Estimates for ideal, clean interfaces

Formula & Method & Remark & Work of interfacial separation [J/m²] \\
\hline
Co$_2$B(101) [I4/mcm] deposited on TlBiS$_2$(01$\bar{1}$2) [R$\bar{3}$m] & estimated r2SCAN+rVV10 & this method failed a lab check: work of separation & 1.72 \\